Estimates for ideal, clean interfaces

## Pm-3m HoHg (111) grown on F-43m CdSe (100)
ML-predicted r²SCAN+rVV10 results
remark: this method failed a lab check: work of separation
work per unit area to separate the interface into two free surfaces: 2.31 J/m2

## Fd-3m MgAl2O4(100) on Fm-3m NiO(100)
ML-predicted r²SCAN+rVV10 results
work per unit area to separate the interface into two free surfaces: 1.3 J/m2

## TiAl (101)/orthorhombic perovskite-structured SrSnO3 (001)
ML-predicted r²SCAN+rVV10 results
remark: this method failed a lab check: a work of adhesion's change between two substrates
reversible work per unit area to separate the interface into two free surfaces: 3.38 J/m2

## TiAl (101)/rock salt-structured TiN (001)
ML-predicted r²SCAN+rVV10 results
remark: this method has passed no lab check, and failed one on pairs that react
reversible work per unit area to separate the interface into two free surfaces: 2.05 J/m2

## P-6m2 WC (10-11) grown on Pm-3m LaCd (110)
ML-predicted r²SCAN+rVV10 results
work per unit area to separate the interface into two free surfaces: 2.7 J/m2

## Pm-3m LaAlO3 (110) grown on F-43m CdTe (110)
ML-predicted r²SCAN+rVV10 results
work per unit area to separate the interface into two free surfaces: 0.46 J/m2

## Ca (001)/scheelite-structured CaWO4 (001)
ML-predicted r²SCAN+rVV10 results
remark: this method failed a lab check: a work of adhesion's change between two substrates
reversible work per unit area to separate the interface into two free surfaces: 1.27 J/m2

## P-6m2 TaN (10-11) grown on F-43m BeTe (110)
ML-predicted r²SCAN+rVV10 results
remark: this method failed a lab check: work of separation
work per unit area to separate the interface into two free surfaces: 2.06 J/m2

## Pm-3m YAg (110) grown on P63/mmc Ti2AlN (0001)
ML-predicted r²SCAN+rVV10 results
work per unit area to separate the interface into two free surfaces: 3 J/m2

## Pm-3m RuAl (110) grown on R-3m KLaTe2 (10-14)
ML-predicted r²SCAN+rVV10 results
remark: this method failed a lab check: work of separation
work per unit area to separate the interface into two free surfaces: 1.35 J/m2

## Zr (0001)/rock salt-structured NbC (110)
ML-predicted r²SCAN+rVV10 results
remark: this method has passed no lab check, and failed one on pairs that react
reversible work per unit area to separate the interface into two free surfaces: 5.03 J/m2

## Fm-3m Al (100) grown on I4/mcm RbN3 (101)
ML-predicted r²SCAN+rVV10 results
remark: this method failed a lab check: work of separation
work per unit area to separate the interface into two free surfaces: 0.39 J/m2

## Pnma GdScO3 (100) grown on Ia-3 La2O3 (110)
ML-predicted r²SCAN+rVV10 results
work per unit area to separate the interface into two free surfaces: 1.47 J/m2

## P63mc CdS (10-10) grown on P41212 SiO2 (100)
ML-predicted r²SCAN+rVV10 results
work per unit area to separate the interface into two free surfaces: 1.75 J/m2

## Pnma Sr2Sn(001) on I-42d ZnGeAs2(110)
ML-predicted r²SCAN+rVV10 results
work per unit area to separate the interface into two free surfaces: 1.26 J/m2

## Zr (0001)/MnP-structured NiSi (210)
ML-predicted r²SCAN+rVV10 results
remark: this method has passed no lab check, and failed one on pairs that react
reversible work per unit area to separate the interface into two free surfaces: 3.83 J/m2

## Ca (111)/molybdenum disilicide-structured MoSi2 (001)
ML-predicted r²SCAN+rVV10 results
remark: this method has passed no lab check, and failed one on pairs that react
reversible work per unit area to separate the interface into two free surfaces: 2.69 J/m2

## Fm-3m SrS (100) grown on Pmna PdP2O6 (010)
ML-predicted r²SCAN+rVV10 results
work per unit area to separate the interface into two free surfaces: 0.71 J/m2

## Al (001)/C-terminated tungsten carbide-structured WC (0001)
ML-predicted r²SCAN+rVV10 results
remark: this method has passed no lab check, and failed one on pairs that react
reversible work per unit area to separate the interface into two free surfaces: 5.71 J/m2

## I4/mmm Ca2ZnN2 (001) grown on R-3c TeO3 (01-12)
ML-predicted r²SCAN+rVV10 results
work per unit area to separate the interface into two free surfaces: 3.1 J/m2

## Pnma Ni3B (010) grown on Fm-3m CdF2 (111)
ML-predicted r²SCAN+rVV10 results
remark: this method failed a lab check: work of separation
work per unit area to separate the interface into two free surfaces: 1.32 J/m2

## I-42d CdSiAs2 (110) grown on R-3m RbNdSe2 (10-11)
ML-predicted r²SCAN+rVV10 results
work per unit area to separate the interface into two free surfaces: 0.35 J/m2

## Sn (100)/tungsten carbide-structured MoC (10−10)
ML-predicted r²SCAN+rVV10 results
remark: this method has passed no lab check, and failed one on pairs that react
reversible work per unit area to separate the interface into two free surfaces: 1.97 J/m2

## Fd-3m ScNi2 (100) grown on P-3m1 CaZn2As2 (0001)
ML-predicted r²SCAN+rVV10 results
remark: this method failed a lab check: work of separation
work per unit area to separate the interface into two free surfaces: 2.4 J/m2

## Fd-3m MgCu2 (110) grown on Fm-3m Pt (100)
ML-predicted r²SCAN+rVV10 results
work per unit area to separate the interface into two free surfaces: 4.27 J/m2

## V (110)/zircon-structured ScPO4 (100)
ML-predicted r²SCAN+rVV10 results
remark: this method failed a lab check: a work of adhesion's change between two substrates
reversible work per unit area to separate the interface into two free surfaces: 1.31 J/m2

## Cmcm ZrSi(010) on F-43m CdSe(100)
ML-predicted r²SCAN+rVV10 results
remark: this method failed a lab check: work of separation
work per unit area to separate the interface into two free surfaces: 1.39 J/m2

## Fm-3m Pt (100) grown on R-3m Al4C3 (0001)
ML-predicted r²SCAN+rVV10 results
remark: this method failed a lab check: work of separation
work per unit area to separate the interface into two free surfaces: 2.9 J/m2

## Pm-3m PrB6 (111) grown on Fm-3m NiSi2 (111)
ML-predicted r²SCAN+rVV10 results
work per unit area to separate the interface into two free surfaces: 1.61 J/m2

## Fd-3m LuRh2 (110) grown on Fm-3m La (110)
ML-predicted r²SCAN+rVV10 results
work per unit area to separate the interface into two free surfaces: 3.5 J/m2

## P42/mnm IrO2 (100) grown on Pnnm CuSe2 (101)
ML-predicted r²SCAN+rVV10 results
work per unit area to separate the interface into two free surfaces: 1.19 J/m2

## P63/m Nb3S4 (10-10) grown on Pm-3m Cu3Au (110)
ML-predicted r²SCAN+rVV10 results
work per unit area to separate the interface into two free surfaces: 1.9 J/m2